Learned estimates of DFT results for real and hypothetical materials (not simulated directly).

ML-r2SCAN with HSE06 band edges gives Zn vacancy in CsZnAgPbO4 in P1 (in the growth that favours it most) (remark: further charges may be stable) a formation energy ΔEf with the Fermi level at the center of the bandgap of 2.9 eV.
ML-r2SCAN with HSE06 band edges predicts that arsenic replacing tellurium in orthorhombic PoTe2 in Pnnm, #58 (optimal growth conditions for forming the defect) (remark: further charges may be stable) has a formation energy ΔEf with the Fermi level at the center of the bandgap of 0.4 eV.
ML-r2SCAN+rVV10 with HSE06 band edges predicts that nitrogen replacing tellurium in tetragonal As2CuGa3Te2 in P-4m2, #115 (optimal growth conditions for forming the defect) (remark: further charges may be stable) has a formation energy ΔEf with the Fermi level at the center of the bandgap of 2.1 eV.
ML-r2SCAN with HSE06 band edges predicts that selenium replacing oxygen in monoclinic LaO9Ta3 in C2/m, #12 (optimal growth conditions for forming the defect) (remark: further charges may be stable) has a formation energy ΔEf with the Fermi level at the center of the bandgap of 0.6 eV.
an ML model of the study of a defect (r2SCAN, against HSE06's band edges) gives magnesium replacing indium in triclinic In4O12Sn3 in P-1, #2 (remark: further charges may be stable) a defect formation energy E_f (EF at midgap, most favorable chemical potentials) of 1.5 eV.
ML-r2SCAN+rVV10 with HSE06 band edges predicts that Zn on Mg's site in Mg2Cd3TeS4 in I-4m2 (in the growth that favours it most) (remark: further charges may be stable) has a formation energy ΔEf with the Fermi level at the center of the bandgap of 0.0 eV.
ML-r2SCAN with HSE06 band edges predicts that an antimony vacancy defect in cubic LiSbSe2 in Fd-3m, #227 (optimal growth conditions for forming the defect) (remark: further charges may be stable) has a formation energy ΔEf with the Fermi level at the center of the bandgap of -0.4 eV.
ML-r2SCAN with HSE06 band edges predicts that magnesium replacing indium in corundum-type indium sulfide (optimal growth conditions for forming the defect) (remark: further charges may be stable) has a formation energy ΔEf with the Fermi level at the center of the bandgap of 1.0 eV.
ML-r2SCAN with HSE06 band edges gives O vacancy in Cu2TaGaO4 in P1 (in the growth that favours it most) (remark: further charges may be stable) a formation energy ΔEf with the Fermi level at the center of the bandgap of 2.1 eV.
ML-r2SCAN with HSE06 band edges predicts that beryllium replacing aluminum in rhombohedral AlGaO3 in R32, #155 (optimal growth conditions for forming the defect) (remark: further charges may be stable) has a formation energy ΔEf with the Fermi level at the center of the bandgap of 1.3 eV.
ML-r2SCAN with HSE06 band edges gives barium replacing potassium in monoclinic lithium potassium tungstate in Cc, #9 (optimal growth conditions for forming the defect) (remark: further charges may be stable) a formation energy ΔEf with the Fermi level at the center of the bandgap of -0.6 eV.
an ML model of the study of a defect (r2SCAN+rVV10, against HSE06's band edges) gives phosphorus replacing sulfur in orthorhombic germanium monosulfide in Pnma, #62 (remark: further charges may be stable) a defect formation energy E_f (EF at midgap, most favorable chemical potentials) of 0.5 eV.